monolayer TiS3 on AuIn2(111) by ML-r2SCAN+rVV10 → ideal work of separation (unrelaxed) 0.55 J m⁻²